Learned estimates of DFT results for possibly hypothetical materials (not calculations):

## LaNbO3 (space group Pm-3m)
ML-r2SCAN+U results
unscreened plasma frequency: 4.5 eV

## Ba6Hf2NiPt5Au (space group R3, #146)
ML-DFT-r2SCAN results
unscreened plasma frequency: 2.1 eV

## Sc4InAsN2 (space group Pnma, #62)
ML-DFT-r2SCAN results
unscreened plasma frequency: 2.9 eV

## CaIn (space group Cmcm)
ML-DFT-r2SCAN results
unscreened plasma frequency: 4.0 eV

## Ca3Pd4P4 (space group R3m, #160)
ML-DFT-r2SCAN results
unscreened plasma frequency: 3.7 eV

## LiCuSb (space group P63mc)
ML-DFT-r2SCAN results
unscreened plasma frequency: 5.6 eV

## RhGe13Ir17P (space group Pm, #6)
ML-DFT-r2SCAN results
unscreened plasma frequency: 3.1 eV

## NbIn3 (space group Pm)
ML-DFT-r2SCAN results
unscreened plasma frequency: 1.9 eV